Output of a DFT surrogate for possibly hypothetical materials.

With ML-HSE06 hybrid DFT, we obtain for a (121)-oriented surface of GdGaO3 (space group Imma, No. 74) (from the bulk band edges) an ionization potential of 7.7 eV.

With ML-HSE06 hybrid DFT, we obtain for a (001)-oriented surface of GdBi2O4At (space group P4/mmm, No. 123) (from the bulk band edges) an ionization potential of 6.6 eV.

With ML-HSE06 hybrid DFT, we obtain for a (211)-oriented surface of Na3CuTe2 (space group Ibam, No. 72) (from the bulk band edges) an ionization potential of 4.2 eV.

With ML-r2SCAN meta-GGA, we obtain for a (001)-oriented surface of MgZn3S4 (space group I-42m, No. 121) (from the bulk band edges) an ionization potential of 6.1 eV.

Calculations on a (001)-oriented surface of Mg2Te3O8 (space group C2/c, No. 15) (from the bulk band edges) with ML-r2SCAN meta-GGA yield an ionization potential of 6.1 eV.

With ML-HSE06 hybrid DFT, we obtain for a (100)-oriented surface of LiSbOS (space group Pca21, No. 29) (from the bulk band edges) an ionization potential of 5.3 eV.

Calculations on the (3-1-21) surface of InAlF6 (space group P-31c) (from the bulk band edges) with ML-r2SCAN meta-GGA yield an ionization potential of 11.4 eV.

With ML-HSE06 hybrid DFT, we obtain for a (10-11)-oriented surface of KErS2 (space group R-3m, No. 166) (from the bulk band edges) (remark: 4f levels left out) an ionization potential of 5.0 eV.

Calculations on the (01-12) surface of BaGa2Sb2O7 (space group R32) (from the bulk band edges) with ML-HSE06 hybrid DFT yield an ionization potential of 6.6 eV.

Calculations on the (101) surface of GeAsSe (space group Pnna) (from the bulk band edges) with ML-HSE06 hybrid DFT yield an ionization potential of 6.0 eV.

With ML-r2SCAN meta-GGA, we obtain for a (211)-oriented surface of Ba2Ta2O7 (space group I4/mmm, No. 139) (from the bulk band edges) an ionization potential of 5.6 eV.

With ML-r²SCAN+rVV10, we obtain for a (103)-oriented surface of Na5WSbS8 (space group I-4, No. 82) (from the bulk band edges) an ionization potential of 5.6 eV.